Neural-network predictions for known or invented materials (not simulated directly)

* Ba7Ge8O22(O2) in C2/m: ML-DFT-r2SCAN vib. free energy (100 K) 61 meV per atom
* TaRuAs in Pnma: ML-DFT-r2SCAN specific isochoric heat capacity c_v at T = 298 K 0.19 J g⁻¹ K⁻¹